{"formula": "Mg4Ti5MoO16", "sg": "P1", "xc": "ML-DFT (r2SCAN)", "electron effective mass [m_e]": 9.2}
{"formula": "TiGeO4", "sg": "I41/amd", "xc": "ML-DFT (r2SCAN)", "electron effective mass [m_e]": 2.76}
{"formula": "CoNiO2", "sg": "R-3m", "xc": "ML-DFT (r2SCAN)", "electron effective mass [m_e]": 1.92}
{"formula": "B13H12S2", "sg": "P21212", "xc": "ML-r²SCAN+rVV10", "electron effective mass [m_e]": 3.7}